Estimated by a model fitted to DFT

Formula, System, Theory, Remark, Result
silicon, complex of Pd substituting for Si and a Be atom at an interstitial site, estimated HSE06, shallow levels aren't counted, ε(+1/0) referenced to the valence band edge 0.47 eV
cubic CeO2, Sc_Ce substitutional defect directly beside a single Ga atom replacing Ce, ML-HSE06, shallow levels aren't counted, transition level for 0/-2 relative to the VBM 1.13 eV